Estimated by a model fitted to DFT

estimated HSE06 run on Si, manganese in an interstitial position paired with substitutional palladium (remark: shallow levels aren't counted) finished: (-1/0) acceptor level above the valence band = 0.99 eV
ML-estimated HSE06 run on monoclinic HfO₂, potassium in an interstitial position paired with strontium incorporated on the hafnium sublattice (remark: shallow levels aren't counted) finished: (+1/+2) double donor level above the valence band = 0.31 eV
ML-estimated HSE06 run on HfZrO4 (space group Pc), Li on Zr's site next to N on O's site, an ordered alloy (remark: shallow levels aren't counted) finished: (+1/+2) double donor level above the valence band = 1.76 eV
ML-HSE06 run on zinc-blende SiC, beryllium in an interstitial position paired with phosphorus incorporated on the silicon sublattice finished: association energy (positive = bound) for P_{Si}⁺¹ + Beᵢ⁰ ⇌ (P_{Si}–Beᵢ)⁺¹ = 0.25 eV
ML-estimated HSE06 run on α-Al2O3 (space group R-3c), Se on O's site next to Ti on Al's site finished: association energy (positive = bound) for Se_{O}⁺² + Ti_{Al}⁺¹ ⇌ (Se_{O}–Ti_{Al})⁺³ = -0.54 eV
ML-HSE06 run on zinc-blende Si₀.₅Ge₀.₅ (space group No. 216), indium incorporated on the silicon sublattice paired with gold incorporated on the silicon sublattice, modeled as an ordered alloy (remark: shallow levels aren't counted) finished: (-1/0) acceptor level above the valence band = 0.12 eV
ML-predicted HSE06 run on diamond (C), chlorine in an interstitial position paired with substitutional boron finished: association energy (positive = bound) for Fermi energy at mid-gap = 2.01 eV
surrogate HSE06 run on GaN, sodium in an interstitial position paired with magnesium incorporated on the gallium sublattice finished: association energy (positive = bound) for Fermi energy at mid-gap = 0.61 eV
ML-HSE06 run on bixbyite In₂O₃ (space group No. 206), vanadium in an interstitial position paired with the indium vacancy finished: association energy (positive = bound) for V_{In}⁻¹ + vanadiumᵢ⁺² ⇌ (V_{In}–vanadiumᵢ)⁺¹ = 4.71 eV
estimated HSE06 run on monoclinic ZrO₂ (space group No. 14), iron in an interstitial position paired with rhenium incorporated on the zirconium sublattice (remark: shallow levels aren't counted) finished: (-1/0) acceptor level above the valence band = 4.54 eV
ML-predicted r²SCAN run on SnO₂ (space group No. 136), iodine diffusing interstitially, rutile, triply positive finished: migration barrier = 1.27 eV
ML-estimated HSE06 run on β-Ga₂O₃ (space group No. 12), chromium in an interstitial position paired with hafnium incorporated on the gallium sublattice finished: association energy (positive = bound) for Hf_{Ga}⁺¹ + Crᵢ⁺² ⇌ (Hf_{Ga}–Crᵢ)⁺³ = -0.83 eV
surrogate HSE06 run on tungstenite (WS₂) (space group No. 194), sulfur antisite on the tungsten site paired with barium incorporated on the tungsten sublattice finished: association energy (positive = bound) for Ba_{W}⁻² + S_{W}⁰ ⇌ (Ba_{W}–S_{W})⁻² = 1.05 eV
surrogate HSE06 run on cubic BAs (space group No. 216), vanadium in an interstitial position paired with aluminum incorporated on the boron sublattice finished: association energy (positive = bound) for Fermi energy at the conduction band edge = 0.2 eV
ML-estimated HSE06 run on α-quartz SiO₂ (space group No. 154), strontium incorporated on the silicon sublattice paired with antimony incorporated on the silicon sublattice finished: association energy (positive = bound) for Fermi energy at the valence band edge = -0.34 eV
estimated HSE06 run on AlN, iron in an interstitial position paired with beryllium in an interstitial position (remark: shallow levels aren't counted) finished: (+2/+3) triple donor level above the valence band = 1.95 eV